According to ML-DFT-r2SCAN, a LaNi/SiO2 gate stack (remark: a learned potential made the glass; this method failed a lab check) has an eWF of 3.03 eV.
At the ML-DFT-r2SCAN level, a neutral Mn vacancy in TaMn10Fe (space group P21/c) (Mn-rich) shows an E_f of 1.27 eV.
According to ML-DFT-r2SCAN, a-SiO2/(Lu,Gd)Ox/a-HfO2 (Lu:Gd = 75:25 in the interlayer) (remark: a learned potential made the glass; this method failed a lab check; the HfO2 is largely crystalline) has a gate threshold voltage shift of -0.292 V.
At the ML-r2SCAN+rVV10 level, the (0001) facet of Sc4Au3Al intermetallic (space group R-3m) shows a γ_surf of 1.53 J/m^2.
At the ML-HSE06 + SOC level, a Ge/SiGe (Ge content 46.875%) heterostructure on a (001) GaAs substrate (remark: this method failed a lab check) shows a valence band offset (first layer relative to the second layer) of 0.37 eV.
According to ML-r2SCAN and r2SCAN+rVV10, MgHPO3 (space group Cc) has an electronic contribution to the dielectric constant of 2.50.
At the ML-DFT-r2SCAN level, AlGaSb2(110) contacted by YAu shows an interfacial energy σ of -0.08 J/m^2.
According to ML-r2SCAN with HSE06 band edges, Ge(001) contacted by ZrGa (remark: this method failed a lab check) has an n-type barrier height of 0.47 eV.